rhombohedral CdAlAsSe (space group R3m), N at the Se position (N_{Se}) | ML-HSE06 hybrid DFT (remark: further charges may be stable) | E(0/1-) - E_VBM: 0.08 eV
orthorhombic Pd-Eu compound Pd3Eu2 (space group Cmcm) | ML-r2SCAN meta-GGA | intrinsic resistivity at 300 K: 25.6 μΩ·cm
Pb(001) on NaCl(110) (rock salt structure) | ML-r2SCAN+rVV10 with HSE06 band edges | electron Schottky barrier: 2.81 eV
a-GeSiSeS (atomic ratio Ge:Si:Se:S = 42:20:8:30) | ML-r2SCAN+rVV10 (remark: a learned potential made the glass) | density (d): 3.54 g/cm³
a-Ba–Mg–O (34.5 at.% Ba, 15.5 at.% Mg and 50 at.% O) | ML-r2SCAN+rVV10 (remark: a learned potential made the glass) | formation energy: -2.81 eV per atom
a-Ti–Hf–P–O (16.9 at.% Ti, 14.9 at.% Hf, 1.3 at.% P and 66.9 at.% O) | ML-r2SCAN+rVV10 (remark: a learned potential made the glass) | density (d): 6.43 g/cm³
rhombohedral Zr5Zn2Ge3S9O6 (space group R-3) | ML-r2SCANh | predicted electronic band gap: 1.96 eV
monoclinic Ba2Ge3O8 (100) surface (space group P2_1) | an ML model of the study of adsorption in HSE06 (starting from r2SCAN's structures) | F adsorption energy (HSE06): 1.21 eV